Surrogate-model predictions for known or invented materials:

With ML-DFT (PBEsol), we obtain for MnGa(100) surface (Pnma, #62) a work function of 4.43 eV.